Approximate values from a learned model

Y3RhGa5(10-10) slab (space group P-62m)
functional: ML-RPBE
DFT-RPBE OH adsorption energy: -1.79 eV